Values estimated by a neural network for possibly hypothetical materials

Within ML-r2SCAN+rVV10 with HSE06 band edges, Co(0001) in contact with SrO-terminated SrTiO3(001) is found to have an n-type barrier height of 0.72 eV.
RuAl(110) in contact with α-cristobalite-type SiO2(101) was studied in ML-r2SCAN+rVV10 with HSE06 band edges, where its n-type barrier height equals 3.71 eV.